Surrogate-model predictions

compound  symmetry  system  functional  result
monoclinic HfO2  -  substitutional carbon impurity at the oxygen site paired with a substitutional tungsten impurity at the hafnium site (C(O)–W(Hf))  ML-DFT-HSE06  binding energy (positive if they attract) (C_O(-2) + W_Hf(-1) → C_O–W_Hf(-3)) -0.04 eV
zinc-blende SiGe  -  substitutional bismuth impurity at the germanium site paired with a substitutional copper impurity at the germanium site (Bi(Ge)–Cu(Ge)), ordered alloy phase  surrogate DFT-HSE06  binding energy (positive if they attract) (Bi_Ge(+1) + Cu_Ge(-2) → Bi_Ge–Cu_Ge(-1)) 0.7 eV
4H-SiC  P6_3mc  interstitial fluorine paired with interstitial potassium (F(i)–K(i))  surrogate DFT-HSE06  binding energy (positive if they attract) (F_i(-1) + K_i(+1) → F_i–K_i(0)) 0.88 eV
rhombohedral LaAlO3  -  substitutional carbon impurity at the lanthanum site paired with interstitial hydrogen (C(La)–H(i))  ML-predicted DFT-HSE06  binding energy (positive if they attract) (Fermi level at mid-gap) 1.42 eV